Surrogate-model predictions

compound & space group & case & method & remark & result \\
\hline
zinc-blende GaAs & F-43m & nearest-neighbor pair of substitutional Se on the As sublattice and C in place of one Ga atom & ML-estimated HSE06 & - & binding energy (positive if they attract) (between neutral defects) 1.08 eV \\
diamond & - & interstitial C next to interstitial F & ML-predicted HSE06 & shallow levels aren't counted & thermodynamic 0/-1 level above the valence band 2.34 eV \\